triclinic SbP₂O₇ (P1) / ML-r2SCAN meta-GGA / integrated molar absorption coefficient of the strongest IR band: 1652 km/mol
rhombohedral TiP₂Se₆ (R3) / ML-r2SCAN + SOC / r2SCAN band gap with spin-orbit coupling: 1.21 eV
triclinic FeZr₂TeO₆ (P1) / ML-r2SCAN+U and HSE06 / maximum k_t²: 12.24 %
TiVTaFe (F-43m) / ML-r2SCAN meta-GGA / interband imaginary permittivity ε″ at 0.75 eV: 33.0
monoclinic Te₁₂H₁₀MgO₅S(101̄) slab (C2/c), from the bulk band edges / ML-r2SCAN+rVV10 / electron affinity: 4.12 eV
monoclinic FeZrGe₃ (P2/m) / ML-r2SCAN meta-GGA / largest intraband plasma frequency: 2.69 eV
hexagonal B₄W₃N₉ (P6̄m2) / ML-r2SCAN meta-GGA / modulus of elasticity: 256 GPa
monoclinic Al₉LaBa₃Si₄P₃ (C2) / ML-r2SCAN meta-GGA / Pugh's ratio B/G: 1.63